Estimated by a model fitted to DFT

| formula | space group | case | functional | result |
|---|---|---|---|---|
| C | Fd-3m | S on C's site next to interstitial vanadium (V, which isn't a vacancy) | ML-HSE06 | binding energy of the complex (positive = bound) for S_C²⁺ + vanadiumᵢ⁺ → (S_C-vanadiumᵢ)³⁺ -1.45 eV |
| GaN | - | substitutional selenium on the nitrogen site adjacent to substitutional calcium on the gallium site | ML-HSE06 | binding energy of the complex (positive = bound) for Ca_Ga⁰ + Se_N⁺ → (Ca_Ga-Se_N)⁺ 0.22 eV |
| wurtzite AlN | P63mc | As on N's site next to Fe on Al's site | estimated HSE06 | binding energy of the complex (positive = bound) for As_N⁰ + Fe_Al⁰ → (As_N-Fe_Al)⁰ 0.54 eV |
| Si | - | silicon interstitial adjacent to interstitial hydrogen | ML-estimated HSE06 | binding energy of the complex (positive = bound) for Hᵢ⁺ + Siᵢ⁰ → (Hᵢ-Siᵢ)⁺ 2.53 eV |
| wurtzite ZnO | P63mc | interstitial C next to interstitial Zn | surrogate HSE06 | binding energy of the complex (positive = bound) for neutral pair from neutral constituents 0.78 eV |
| zinc-blende Si₀.₅Ge₀.₅ | - | substitutional phosphorus on the silicon site adjacent to substitutional bismuth on the germanium site, chemically ordered alloy | estimated HSE06 | binding energy of the complex (positive = bound) for EF = Ev + Eg/2 -0.4 eV |
| sapphire (Al₂O₃) | - | oxygen interstitial adjacent to substitutional sodium on the aluminum site | surrogate HSE06 | binding energy of the complex (positive = bound) for Na_Al⁰ + Oᵢ⁺ → (Na_Al-Oᵢ)⁺ 1.63 eV |
| GaAs | - | interstitial chlorine adjacent to substitutional tellurium on the arsenic site | estimated HSE06 | binding energy of the complex (positive = bound) for EF = Ev + Eg/2 0.42 eV |
| cubic Y2O3 | Ia-3 | Lu on Y's site next to Si on Y's site | ML-HSE06 | binding energy of the complex (positive = bound) for Lu_Y⁰ + Si_Y⁻ → (Lu_Y-Si_Y)⁻ 0.13 eV |
| monoclinic ZrO2 | P21/c | Ga on Zr's site next to interstitial Co | estimated HSE06 | binding energy of the complex (positive = bound) for neutral pair from neutral constituents 3.99 eV |
| rhombohedral LaAlO₃ | - | substitutional tungsten on the aluminum site adjacent to substitutional chlorine on the oxygen site | estimated HSE06 | binding energy of the complex (positive = bound) for Cl_O⁺ + W_Al⁰ → (Cl_O-W_Al)⁺ 0.25 eV |
| 4H-SiC | - | substitutional phosphorus on the silicon site adjacent to substitutional germanium on the carbon site | estimated HSE06 | binding energy of the complex (positive = bound) for neutral pair from neutral constituents 0.46 eV |
| monoclinic ordered Hf₀.₅Zr₀.₅O₂ | Pc | interstitial hydrogen adjacent to substitutional lithium on the zirconium site, chemically ordered alloy | ML-estimated HSE06 | binding energy of the complex (positive = bound) for neutral pair from neutral constituents 5.15 eV |
| diamond-cubic Ge | Fd-3m | Te on Ge's site next to a vacancy of Ge | surrogate HSE06 | binding energy of the complex (positive = bound) for n-type limit, EF = Ec 2.7 eV |
| low quartz (SiO₂) | - | interstitial fluorine adjacent to substitutional sodium on the silicon site | ML-predicted HSE06 | binding energy of the complex (positive = bound) for Na_Si⁻ + Fᵢ⁻ → (Na_Si-Fᵢ)²⁻ 1.07 eV |
| MgO | Fm-3m | N on O's site next to interstitial F | ML-HSE06 | binding energy of the complex (positive = bound) for N_O⁺ + Fᵢ⁺ → (N_O-Fᵢ)²⁺ 2.51 eV |
| rutile SnO2 | P42/mnm | Hf on Sn's site next to Mg on Sn's site | surrogate HSE06 | binding energy of the complex (positive = bound) for Hf_Sn⁰ + Mg_Sn⁺ → (Hf_Sn-Mg_Sn)⁺ 0.57 eV |
| o-HfO₂ | Pca2₁ | substitutional yttrium on the hafnium site adjacent to substitutional lutetium on the hafnium site | ML-predicted HSE06 | binding energy of the complex (positive = bound) for Lu_Hf⁰ + Y_Hf⁰ → (Lu_Hf-Y_Hf)⁰ 0.72 eV |
| zinc-blende AlAs | F-43m | Ag on Al's site next to Sc on Al's site | ML-predicted HSE06 | binding energy of the complex (positive = bound) for Ag_Al⁺ + Sc_Al⁰ → (Ag_Al-Sc_Al)⁺ 0.04 eV |
| ceria (CeO₂) | Fm3̄m | substitutional phosphorus on the cerium site adjacent to substitutional carbon on the cerium site | ML-HSE06 | binding energy of the complex (positive = bound) for C_Ce³⁺ + P_Ce²⁺ → (C_Ce-P_Ce)⁵⁺ 0.73 eV |
| anatase TiO₂ | I4₁/amd | interstitial fluorine adjacent to substitutional zirconium on the titanium site | ML-predicted HSE06 | binding energy of the complex (positive = bound) for neutral pair from neutral constituents 0.06 eV |
| cubic Sc₂O₃ | Ia3̄ | substitutional silicon on the scandium site adjacent to substitutional beryllium on the scandium site | ML-predicted HSE06 | binding energy of the complex (positive = bound) for neutral pair from neutral constituents 4.84 eV |
| 2H-MoS₂ | - | substitutional zinc on the molybdenum site adjacent to substitutional chlorine on the sulfur site | ML-HSE06 | binding energy of the complex (positive = bound) for p-type limit, EF = Ev 0.99 eV |
| ZnSe | - | interstitial iron adjacent to substitutional silicon on the zinc site | estimated HSE06 | binding energy of the complex (positive = bound) for EF = Ev + Eg/2 -0.23 eV |
| zinc-blende GaP | F-43m | B on Ga's site next to Si on Ga's site | estimated HSE06 | binding energy of the complex (positive = bound) for B_Ga⁰ + Si_Ga⁺ → (B_Ga-Si_Ga)⁺ -0.04 eV |
| h-BN | P6₃/mmc | substitutional silicon on the boron site adjacent to substitutional germanium on the boron site | surrogate HSE06 | binding energy of the complex (positive = bound) for neutral pair from neutral constituents 1.41 eV |
| c-In₂O₃ | - | interstitial fluorine adjacent to a missing oxygen atom | surrogate HSE06 | binding energy of the complex (positive = bound) for neutral pair from neutral constituents 3.04 eV |
| beta-Si₃N₄ | P6₃/m | substitutional scandium on the silicon site adjacent to substitutional beryllium on the silicon site | surrogate HSE06 | binding energy of the complex (positive = bound) for Be_Si²⁻ + Sc_Si⁻ → (Be_Si-Sc_Si)³⁻ -1.14 eV |
| HfSiO4 | I41/amd | Ge on Hf's site next to P on Si's site | surrogate HSE06 | binding energy of the complex (positive = bound) for Ge_Hf⁰ + P_Si⁺ → (Ge_Hf-P_Si)⁺ 0.2 eV |
| monoclinic InGaZnO₄ | P2/m | substitutional hafnium on the indium site adjacent to substitutional calcium on the zinc site, chemically ordered alloy | estimated HSE06 | binding energy of the complex (positive = bound) for Ca_Zn⁰ + Hf_In⁺ → (Ca_Zn-Hf_In)⁺ 0.13 eV |
| alpha-SnO | P4/nmm | interstitial vanadium adjacent to substitutional indium on the tin site | surrogate HSE06 | binding energy of the complex (positive = bound) for neutral pair from neutral constituents 1.3 eV |
| ZnTe | - | missing tellurium atom adjacent to substitutional yttrium on the zinc site | surrogate HSE06 | binding energy of the complex (positive = bound) for Y_Zn⁺ + v_Te⁰ → (Y_Zn-v_Te)⁺ 0.68 eV |